# Neural-network predictions (not simulated directly)

We ran ML-DFT-r2SCAN on Na10CaSi12 (space group I-43m) and found that its ionic permittivity is 6.6.
When Ba4Mg4Sc2Te2O17 (space group P-1) is calculated with ML-DFT-r2SCAN, the ionic permittivity is 12.0.
When AgAuAl2Se4 (space group I-4) is calculated with ML-r2SCAN and r2SCAN+rVV10, the ionic permittivity is 3.31.
When LuNbSe4 (space group I41/amd) is calculated with ML-DFT-r2SCAN, the ionic permittivity is 6.0.
When CaIn2O4 (space group Pna21) is calculated with ML-DFT-r2SCAN, the ionic permittivity is 12.0.
When Zn3Al14O24 (space group Cm) is calculated with ML-DFT-r2SCAN, the ionic permittivity is 6.0.
When K8Mg3Ti3H20 (space group C2/c) is calculated with ML-DFT-r2SCAN, the ionic permittivity is 6.2.
We ran ML-PBEsol+U on NaRhF6 (space group Imm2) and found that its ionic permittivity is 2.53.
When RbY(SeO3)F2 (space group P21) is calculated with ML-DFT-r2SCAN, the ionic permittivity is 4.9.
When Sr4MnTeMo4O14 (space group P1) is calculated with ML-r2SCAN+U and HSE06, the ionic permittivity is 18.5.
When ZnRhF6 (space group R-3) is calculated with ML-PBEsol+U, the ionic permittivity is 3.51.
We ran ML-DFT-r2SCAN on Ag2Mg2SO6 (space group C2/m) and found that its ionic permittivity is 3.86.
When CoTi2O2(VO4)2 (space group P21/c) is calculated with ML-r2SCAN+U and HSE06, the ionic permittivity is 15.9.
We ran ML-r2SCAN and HSE06 on Lu2GeS4 (space group P21) and found that its ionic permittivity is 12.8.
When Mg4P6N12Te (space group P63mc) is calculated with ML-DFT-r2SCAN, the ionic permittivity is 3.85.
We ran ML-DFT-r2SCAN on Sc2GeO5 (space group Pnma) and found that its ionic permittivity is 14.2.
We ran ML-r2SCAN and r2SCAN+rVV10 on Cd4Te2SeS (space group I-42m) and found that its ionic permittivity is 3.51.
We ran ML-DFT-r2SCAN on FrSc(SeO4)2 (space group P-3) and found that its ionic permittivity is 4.7.
We ran ML-DFT-r2SCAN on K2CaH4 (space group I4/mmm) and found that its ionic permittivity is 5.7.
We ran ML-DFT-r2SCAN on orthorhombic SmInO3 and found that its ionic permittivity is 19.4.
We ran ML-DFT-r2SCAN on BeCu2O4 (space group I41/a) and found that its ionic permittivity is 2.82.
We ran ML-r2SCAN and r2SCAN+rVV10 on Ba2Sn11Se4I12 (space group Pnma) and found that its ionic permittivity is 31.1.
When RbDyS2 (space group R-3m) is calculated with ML-r2SCAN and r2SCAN+rVV10, the ionic permittivity is 6.4.
We ran ML-r2SCAN and r2SCAN+rVV10 on AuRhSe2 (space group I-42m) and found that its ionic permittivity is 0.433.
When K3CdNi2F9 (space group P-3m1) is calculated with ML-r2SCAN+U and HSE06, the ionic permittivity is 5.4.
When LaAsO4 (space group I-4m2) is calculated with ML-DFT-r2SCAN, the ionic permittivity is 6.4.
We ran ML-r2SCAN and r2SCAN+rVV10 on Cs3BAs2 (space group C2/c) and found that its ionic permittivity is 3.96.
When Rb2GeSiS4 (space group Pmn21) is calculated with ML-DFT-r2SCAN, the ionic permittivity is 5.2.
We ran ML-r2SCAN+U and HSE06 on Na2Sn7MoF33 (space group P-1) and found that its ionic permittivity is 3.36.
When La2ScInS6 (space group R3) is calculated with ML-DFT-r2SCAN, the ionic permittivity is 14.9.
We ran ML-r2SCAN and r2SCAN+rVV10 on K2Te5 (space group Cmcm) and found that its ionic permittivity is 12.8.
When LaMg2BeP3 (space group P21) is calculated with ML-DFT-r2SCAN, the ionic permittivity is 9.2.